{"compound": "MgTiN2", "space_group": "I41/amd", "method": "ML-HSE06 with spin-orbit coupling where it matters, over all directions", "electron effective mass [mₑ]": 0.29}
{"compound": "tetragonal Ga₃RuSc₄(311) surface", "space_group": "P4/mmm", "method": "ML-DFT-r2SCAN", "electron work function [eV]": 3.60}
{"compound": "rhombohedral SnGe₂Te₄", "space_group": "R3̄m", "method": "ML-DFT-r2SCAN", "E_form [eV/atom]": -0.08}
{"compound": "a-Sn₇Ge₁₆Si₆₈S₉", "method": "ML-r2SCAN+rVV10", "remark": "a learned potential made the glass", "elastic modulus [GPa]": 88}
{"compound": "TaTe₄Cl (2L)", "method": "ML-r2SCAN+rVV10", "remark": "this method failed a lab check", "ideal work of separation [J m-2]": 0.308}
{"compound": "ScRh/InAs(001) interface", "method": "ML-r2SCAN with HSE06 band edges", "remark": "this method failed a lab check", "Schottky barrier height for electrons [eV]": -0.56}
{"compound": "a-Sb₁₉Si₁₃Te₅₉S₉", "method": "an ML model of a learned potential", "dens. [g cm⁻³]": 4.99}
{"compound": "EuMn3P2", "space_group": "C2/m", "method": "ML-DFT-r2SCAN", "estimated bandgap energy [eV]": 0.00}
{"compound": "amorphous W₇₈B₂₂ alloy", "method": "ML-DFT-r2SCAN", "remark": "a learned potential made the glass; the modulus is about 15% above a fully relaxed glass's", "elastic modulus [GPa]": 263}
{"compound": "rhombohedral Sn₃GaPd₄Ca₂", "space_group": "R3̄m", "method": "ML-DFT-HSE06", "estimated bandgap energy [eV]": 0.00}
{"compound": "monoclinic Ge₂H₉N₄O₄P", "space_group": "Cc", "method": "ML-r2SCAN+rVV10", "electron effective mass [mₑ]": 0.59}
{"compound": "Tb2NbAlAg4Te6O3", "space_group": "P2", "system": "(100) surface", "method": "ML-DFT-r2SCAN", "remark": "4f levels left out", "ionisation energy [eV]": 5.05}
{"compound": "orthorhombic AuTeSe₄", "space_group": "F222", "method": "ML-r2SCAN+rVV10", "E_form [eV/atom]": 0.07}
{"compound": "NdCoB4", "space_group": "Pbam", "method": "ML-DFT-r2SCAN", "remark": "4f levels left out", "estimated bandgap energy [eV]": 0.00}
{"compound": "tetragonal BiNaTe₂", "space_group": "I4₁/amd", "system": "temperature: 300", "method": "ML-DFT-r2SCAN", "average lattice thermal conductivity κ_L at room temperature without isotope scattering (Boltzmann transport equation, r2SCAN) [W/mK]": 1.18}
{"compound": "tetragonal BiAl₂P", "space_group": "I4̄2d", "method": "ML-r2SCANh", "remark": "without LO-TO splitting", "highest Γ-point phonon frequency [cm-1]": 425}
{"compound": "orthorhombic PtBa₂TeO₆", "space_group": "Cmc2₁", "method": "ML-r2SCAN+U", "estimated bandgap energy [eV]": 2.21}
{"compound": "orthorhombic RuMoGe", "space_group": "Pnma", "method": "ML-DFT-HSE06", "estimated bandgap energy [eV]": 0.00}
{"compound": "orthorhombic Sc₂SeS₂", "space_group": "Immm", "system": "Sc_Se, at the chemical potential limit most favorable to the defect", "method": "ML-r2SCAN with HSE06 band edges", "remark": "further charges may be stable", "formation energy with the Fermi level at midgap [eV]": 1.60}
{"compound": "amorphous 35.1B₂O₃-39.2CaO-25.7SiO₂ (mol%)", "method": "ML-r2SCAN+rVV10", "remark": "a learned potential made the glass", "dens. [g cm⁻³]": 2.49}
{"compound": "orthorhombic BiCu₅Y₂", "space_group": "Cmcm", "method": "ML-DFT-r2SCAN", "estimated bandgap energy [eV]": 0.00}
{"compound": "CdTe/Cd0.75Mg0.25Te on InSb(110)", "method": "ML-HSE06 with spin–orbit coupling", "remark": "this method failed a lab check", "CBO (Cd₀.₇₅Mg₀.₂₅Te − CdTe) [eV]": 0.21}
{"compound": "F-43m CdS(110) on P63/mmc WS2(0001)", "method": "ML-r2SCAN+rVV10", "remark": "this method failed a lab check", "work of separation W_sep [J m-2]": 0.24}
{"compound": "rhombohedral PaTh₃La₃O₁₃", "space_group": "R3̄", "method": "ML-DFT-HSE06", "estimated bandgap energy [eV]": 4.90}
{"compound": "amorphous 76Ta₂O₅-11P₂O₅-7B₂O₃-6La₂O₃ (mol%)", "method": "ML-r2SCAN+rVV10", "remark": "a learned potential made the glass", "elastic modulus [GPa]": 80}
{"compound": "Zr₅Te₄/3C-SiC(001) interface", "method": "ML-r2SCAN with HSE06 band edges", "remark": "this method failed a lab check", "Schottky barrier height for electrons [eV]": 0.36}
{"compound": "cubic W₃₁Zr(100) surface", "space_group": "P4₃32", "method": "ML-RPBE", "DFT-RPBE CH₃ adsorption energy [eV]": -0.07}
{"compound": "amorphous La93Hf7 oxynitride with 5% N", "method": "ML-DFT-r2SCAN", "remark": "a learned potential made the glass", "total dielectric constant (electronic + ionic)": 26.9}
{"compound": "monoclinic Co₄TiZr₂As₄", "space_group": "Pm", "method": "ML-DFT-r2SCAN", "estimated bandgap energy [eV]": 0.00}
{"compound": "rhombohedral Pu₄AlS₈", "space_group": "R3̄m", "method": "ML-DFT-r2SCAN", "E_form [eV/atom]": -1.85}
{"compound": "monoclinic Mg₂PdBeP₄(010) surface", "space_group": "Pc", "method": "ML-DFT-r2SCAN", "surface energy [J m-2]": 0.76}
{"compound": "monoclinic Ba₆IrCr₂", "space_group": "C2/m", "method": "ML-r2SCAN+rVV10", "plasma energy ħω_p [eV]": 1.55}